{"formula": "Se4 V3 (001)", "sg": "No. 12", "xc": "ML-RPBE", "adsorption energy of N by RPBE [eV]": 0.0}
{"formula": "As4 Si3 (001)", "sg": "No. 121", "case": "from the bulk band edges", "xc": "ML-HSE06", "ionization potential [eV]": 5.2}
{"formula": "Ag2 F5 Pd1", "sg": "No. 15", "case": "at a temperature of 300 K", "xc": "ML-r2SCAN", "isotopically pure lattice thermal conductivity [W/(m K)]": 1.0}
{"formula": "RuSnON5H12F7", "sg": "Pc", "xc": "ML-HSE06", "predicted band gap [eV]": 4.4}